ML estimates for materials that may not exist (not calculations)

According to ML-RPBE, a (110) slab of TiS (titanium monosulphide) (Pm-3m) has an energy of hydrogen adsorption with the revised Perdew–Burke–Ernzerhof (RPBE) functional of -0.11 eV.
At the ML model of the study of adsorption in HSE06 (starting from r²SCAN's structures) level, a (0001) slab of B8Mo3Ti (P-6m2) shows an adsorption energy E_ads of OH calculated with the HSE06 hybrid functional of -1.19 eV.